Surrogate-model predictions

ErMg(110) [Pm3̄m] grown on LaSn₃(110) [Pm3̄m]
functional: surrogate r2SCAN+rVV10
work of separation W_sep: 2.06 J m-2

RhSi(110) [P2₁3] grown on Hf₅Al₃N(101̄0) [P6₃/mcm]
functional: surrogate r2SCAN+rVV10
work of separation W_sep: 3.48 J m-2

Hf₂Si(001) [I4/mcm] grown on RuSi(100) [P2₁3]
functional: surrogate r2SCAN+rVV10
remark: this method failed a lab check: work of separation
work of separation W_sep: 5 J m-2

Cd(0001)–MgO(001) (rock salt type) interface
functional: surrogate r2SCAN+rVV10
remark: this method failed a lab check: a work of adhesion's change between two substrates
work of separation W_sep: 0.45 J m-2

Fd-3m Fe3O4(111) on P63/mmc Hf2S(0001)
functional: surrogate r2SCAN+rVV10
work of separation W_sep: 3.25 J m-2

WB₂(101̄2) [P6₃/mmc] grown on V₃B₄(001) [Immm]
functional: surrogate r2SCAN+rVV10
work of separation W_sep: 5.22 J m-2

BaZrO₃(100) [Pm3̄m] grown on KLaS₂(101̄4) [R3̄m]
functional: surrogate r2SCAN+rVV10
work of separation W_sep: 1.65 J m-2

Al(001) on YAlO3(100) (orthorhombic perovskite structure)
functional: surrogate r2SCAN+rVV10
remark: this method failed a lab check: a work of adhesion's change between two substrates
work of separation W_sep: 1.36 J m-2

NbPd₃(001) [I4/mmm] grown on ThGe(100) [Fm3̄m]
functional: surrogate r2SCAN+rVV10
work of separation W_sep: 3.02 J m-2

PrH₂(111) [Fm3̄m] grown on TiB₂(0001) [P6/mmm]
functional: surrogate r2SCAN+rVV10
work of separation W_sep: 3.09 J m-2

SrIn₂O₄(100) [Pnma] grown on GaN(0001)B [P6₃mc]
functional: surrogate r2SCAN+rVV10
work of separation W_sep: 2.86 J m-2

Pm-3n Mo3Ge(100) on Pm-3m TbMg(100)
functional: surrogate r2SCAN+rVV10
work of separation W_sep: 3.09 J m-2

Ce(111)–W₂B(101) (CuAl2 type) interface
functional: surrogate r2SCAN+rVV10
remark: this method has passed no lab check, and failed one on pairs that react
work of separation W_sep: 4 J m-2

P4/mbm V3B2(110) on Pnma LaScO3(001)
functional: surrogate r2SCAN+rVV10
remark: this method failed a lab check: work of separation
work of separation W_sep: 2.66 J m-2

Nb₂Se(001) [C2/m] grown on BaTe₂(100) [I4/mcm]
functional: surrogate r2SCAN+rVV10
remark: this method failed a lab check: work of separation
work of separation W_sep: 0.82 J m-2

Mo₃Ga(100) [Pm3̄n] grown on BAsO₄(100) [I4̄]
functional: surrogate r2SCAN+rVV10
remark: this method failed a lab check: work of separation
work of separation W_sep: 1.56 J m-2

Ti(0001)–LiGaO₂(010) (β-NaFeO2 type) interface
functional: surrogate r2SCAN+rVV10
remark: this method failed a lab check: a work of adhesion's change between two substrates
work of separation W_sep: 3.67 J m-2

Pt(100) [Fm3̄m] grown on Ti₃AlC₂(0001) [P6₃/mmc]
functional: surrogate r2SCAN+rVV10
work of separation W_sep: 6.79 J m-2

WB(001) [I4₁/amd] grown on Ta₂Si(211) [I4/mcm]
functional: surrogate r2SCAN+rVV10
work of separation W_sep: 4.72 J m-2

Hf(0001)–Si₂N₂O(110) (sinoite type) interface
functional: surrogate r2SCAN+rVV10
remark: this method failed its lab check
work of separation W_sep: 2.77 J m-2

PdAs₂(100) [Pa3̄] grown on AlInAs₂(100) [P4̄m2] [zincblende (110)]
functional: surrogate r2SCAN+rVV10
remark: this method failed a lab check: work of separation
work of separation W_sep: 1.25 J m-2

CaTi₂O₄(021) [Cmcm] grown on Cs(110) [Im3̄m]
functional: surrogate r2SCAN+rVV10
work of separation W_sep: 0.79 J m-2

Au(111)–NaTaO₃(001) (orthorhombic perovskite type) interface
functional: surrogate r2SCAN+rVV10
remark: this method failed a lab check: a work of adhesion's change between two substrates
work of separation W_sep: 0.56 J m-2

FeS₂(100) [Pa3̄] grown on KF(100) [Fm3̄m]
functional: surrogate r2SCAN+rVV10
work of separation W_sep: 0.35 J m-2